Machine-learning estimates, not calculations

With ML-estimated r2SCAN+rVV10, we obtain for hexagonal Zr(101̄0) on an orthorhombic AlGaN₂(110) [wurtzite (10-10)] substrate (remark: this method failed a lab check: work of separation) a work of separation of 3.7 J m-2.

Calculations on P2/c GdTaO4(001) on I-4 ZnGa2Te4(100) with ML-estimated r2SCAN+rVV10 yield a work of separation of 0.3 J m-2.

With ML-estimated r2SCAN+rVV10, we obtain for delafossite PtCoO₂(0001) on a monoclinic TaSb₂(201̄) substrate a work of separation of 4 J m-2.

Calculations on cubic SrF₂(110) on an orthorhombic P₂O₅(100) substrate with ML-estimated r2SCAN+rVV10 yield a work of separation of 0.3 J m-2.

With ML-estimated r2SCAN+rVV10, we obtain for P4/mmm MnAl(001) on P63mc CdSe(10-10) (remark: this method failed a lab check: work of separation) a work of separation of 1.4 J m-2.

Calculations on the α-cristobalite-type SiO₂(001)–NiAl(110) interface with ML-estimated r2SCAN+rVV10 (remark: this method failed a lab check: a work of adhesion's change between two substrates) yield a work of separation of 2 J m-2.

Calculations on CaCu5-type ThIr₅(0001) on a trigonal CaMg₂Sb₂(0001) substrate with ML-estimated r2SCAN+rVV10 (remark: this method failed a lab check: work of separation) yield a work of separation of 3.1 J m-2.

With ML-estimated r2SCAN+rVV10, we obtain for α-Pt₂Si(101) on a hexagonal AuSn(101̄0) substrate a work of separation of 1.7 J m-2.

With ML-estimated r2SCAN+rVV10, we obtain for tetragonal NbPd₃(112) on a rhombohedral GaF₃(101̄4) substrate (remark: this method failed a lab check: work of separation) a work of separation of 1.3 J m-2.

With ML-estimated r2SCAN+rVV10, we obtain for cubic GaSb(111)A on a cubic GeTe(111) substrate a work of separation of 0.8 J m-2.

Calculations on cubic V₃Sn(111) on a fluorite CaF₂(111) substrate with ML-estimated r2SCAN+rVV10 (remark: this method failed a lab check: work of separation) yield a work of separation of 1.5 J m-2.

With ML-estimated r2SCAN+rVV10, we obtain for hexagonal NaO(0001) on a monoclinic V₂O₅(001) substrate a work of separation of 1 J m-2.

With ML-estimated r2SCAN+rVV10, we obtain for tetragonal CuGaSe₂(110) on a cubic KBr(100) substrate a work of separation of 0.2 J m-2.

Calculations on cubic ZrMo₂(111) on a rhombohedral Ba₂PCl(0001) substrate with ML-estimated r2SCAN+rVV10 (remark: this method failed a lab check: work of separation) yield a work of separation of 1 J m-2.

With ML-estimated r2SCAN+rVV10, we obtain for hexagonal Co(101̄1) on a cubic ErNiSb(110) substrate (remark: this method failed a lab check: work of separation) a work of separation of 2.8 J m-2.

Calculations on orthorhombic Ru₄Si₃(001) on a tetragonal FePt(001) substrate with ML-estimated r2SCAN+rVV10 yield a work of separation of 4.1 J m-2.

Calculations on bcc K(110) on a C15 NdPt₂(100) substrate with ML-estimated r2SCAN+rVV10 yield a work of separation of 1.2 J m-2.

With ML-estimated r2SCAN+rVV10, we obtain for P-3m1 CaI2(0001) on F-43m AlP(111)B a work of separation of 0.2 J m-2.

With ML-estimated r2SCAN+rVV10, we obtain for rutile IrO₂(100) on a tetragonal MnPd(101) substrate a work of separation of 3.2 J m-2.

With ML-estimated r2SCAN+rVV10, we obtain for the MoB(112)–In(101) interface (remark: this method has passed no lab check, and failed one on pairs that react) a work of separation of 2.1 J m-2.

With ML-estimated r2SCAN+rVV10, we obtain for tetragonal Pd₄Se(100) on a perovskite NdScO₃(001) substrate (remark: this method failed a lab check: work of separation) a work of separation of 1.8 J m-2.

Calculations on tetragonal CrO₂(110) on a rhombohedral Y₂C(0001) substrate with ML-estimated r2SCAN+rVV10 yield a work of separation of 4.8 J m-2.

Calculations on the C49-type TiSi₂(111)–Ca(001) interface with ML-estimated r2SCAN+rVV10 (remark: this method has passed no lab check, and failed one on pairs that react) yield a work of separation of 2 J m-2.

Calculations on trigonal Ta₂C(0001) on a cubic Fe₄N(111) substrate with ML-estimated r2SCAN+rVV10 yield a work of separation of 5.3 J m-2.